Rough figures, taken from calculations and perturbed at random

approximate HSE06 predicts that a nearest-neighbor pair of substitutional fluorine on the oxygen sublattice and calcium substituting for hafnium in monoclinic HfO2 in P21/c (remark: the host may rearrange around Ca_Hf–F_O(+1); the host may rearrange around Ca_Hf(0)) has a binding energy (positive if they attract) (Ca_Hf(0) + F_O(+1) → Ca_Hf–F_O(+1)) of 0.31 eV.
approximate HSE06 predicts that a tin atom occupying a silicon site beside gold in place of one silicon atom in diamond cubic Si has a fixed-charge binding energy for Au_Si(-1) + Sn_Si(0) → Au_Si–Sn_Si(-1) of 0.06 eV.
approximate HSE06 predicts that a complex of the N-on-O substitution and the Mg_Zn substitutional defect at nearest-neighbour separation in zincite (ZnO) has a binding energy for E_F pinned at the conduction band's bottom of -0.06 eV.
approximate HSE06 predicts that aluminum substituting for gallium paired with a Ga_i interstitial in monoclinic Ga2O3 has a fixed-charge binding energy for Al_Ga(0) + Ga_i(+3) → Al_Ga–Ga_i(+3) of 0.41 eV.
approximate HSE06 predicts that a Si_C substitution beside substitutional Mg on the C sublattice in diamond (C) has an energy lowering upon pairing, Mg_C(+1) + Si_C(0) → Mg_C–Si_C(+1) of 0.68 eV.
approximate HSE06 gives a vacant O site in sinoite (Si2N2O) a thermodynamic 0/-1 level above the valence band of 5.74 eV.
approximate r2SCAN predicts that Zn_Rh + V_Rh complex in fcc Rh has an energy barrier for diffusion (excluding formation) (in all three dimensions) of 1.66 eV.
approximate HSE06 predicts that a Mg atom occupying a Si site in 4H-SiC has a depth of the -1/-2 level below the CBM of 1.78 eV.
approximate HSE06 gives Mg at a B site beside B replacing a N atom in h-BN a ε(+1/0) above the valence band maximum of 2.68 eV.
approximate HSE06 predicts that the Ga_Mg-Li_Mg pair in MgO in Fm-3m has a location of ε(0/-2) above the valence band edge of 6.11 eV.
approximate HSE06 gives the nearest-neighbour pair of substitutional Al on the Si site and B on the Si sublattice in hafnon (HfSiO4) (remark: Al_Si–B_Si can rearrange into a lower defect) a E_C − ε(-1/-2) of 6.08 eV.
approximate HSE06 predicts that a vacancy on the Sb sublattice next to one Ga atom in place of a host Sb atom in zinc-blende GaSb (remark: Ga_Sb–v_Sb(0) may not be converged; Ga_Sb–v_Sb can rearrange into a lower defect; Ga_Sb(-1) may not be converged; v_Sb can rearrange into a lower defect) has an energy lowering upon pairing, Ga_Sb(-1) + v_Sb(+1) → Ga_Sb–v_Sb(0) of 0.95 eV.